Machine-learning estimates, not calculations

* 4H-SiC (P63mc), vacancy of C next to interstitial vanadium (V, which isn't a vacancy): ML-estimated HSE06 binding energy (positive if they attract) (v_C(0) + vanadium_i(0) → v_C–vanadium_i(0)) 3.89 eV
* GaAs (gallium arsenide), (Na_Ga + Liᵢ) complex: estimated HSE06 binding energy (positive if they attract) (between neutral defects) 1.82 eV
* monoclinic hafnia, (Fe_Hf + Hᵢ) complex: ML-estimated HSE06 binding energy (positive if they attract) (Fe_Hf(+1) + H_i(+1) → Fe_Hf–H_i(+2)) -0.09 eV
* wurtzite GaN (P63mc), As on N's site next to I on N's site: estimated HSE06 binding energy (positive if they attract) (As_N(0) + I_N(+2) → As_N–I_N(+2)) 0.08 eV
* AlN (aluminum nitride), (Mg_Al + Naᵢ) complex: ML-estimated HSE06 binding energy (positive if they attract) (Mg_Al(0) + Na_i(+1) → Mg_Al–Na_i(+1)) 0.3 eV
* ZnTe (zinc telluride), (Re_Zn + V_Te) complex: ML-estimated HSE06 binding energy (positive if they attract) (between neutral defects) 0.62 eV
* alpha-aluminum oxide (R3̄c, No. 167), (N_O + Sn_Al) complex: estimated HSE06 binding energy (positive if they attract) (N_O(-1) + Sn_Al(-1) → N_O–Sn_Al(-2)) -0.38 eV
* diamond cubic Si (Fd-3m), Ag on Si's site next to Pt on Si's site: ML-estimated HSE06 binding energy (positive if they attract) (Ag_Si(0) + Pt_Si(+1) → Ag_Si–Pt_Si(+1)) 1.46 eV
* zircon (ZrSiO₄), (K_Si + N_O) complex: ML-predicted HSE06 binding energy (positive if they attract) (K_Si(0) + N_O(+1) → K_Si–N_O(+1)) 4.08 eV
* CaF2 (Fm-3m), Be on Ca's site next to P on Ca's site: estimated HSE06 binding energy (positive if they attract) (Be_Ca(+1) + P_Ca(+3) → Be_Ca–P_Ca(+4)) 0.02 eV
* rutile GeO2 (P42/mnm), Ti on Ge's site next to interstitial Ge: ML-HSE06 binding energy (positive if they attract) (Ti_Ge(0) + Ge_i(+4) → Ti_Ge–Ge_i(+4)) 0.71 eV
* InGaZnO4 (P2/m), Sb on Zn's site next to Si on In's site, an ordered alloy: estimated HSE06 binding energy (positive if they attract) (Fermi level at the conduction band's bottom) -0.03 eV
* Ge (germanium), (As_Ge + Co_Ge) complex: surrogate HSE06 binding energy (positive if they attract) (As_Ge(+1) + Co_Ge(0) → As_Ge–Co_Ge(+1)) 0.28 eV
* bromellite (beryllium oxide), (Cl_O + Fe_Be) complex: surrogate HSE06 binding energy (positive if they attract) (between neutral defects) 2.87 eV
* beta-gallium(III) oxide, (Beᵢ + Hᵢ) complex: ML-estimated HSE06 binding energy (positive if they attract) (between neutral defects) 0.45 eV
* C (carbon) (Fd3̄m, No. 227), (In_C + Crᵢ) complex: estimated HSE06 binding energy (positive if they attract) (In_C(-1) + Cr_i(+1) → In_C–Cr_i(0)) 2.18 eV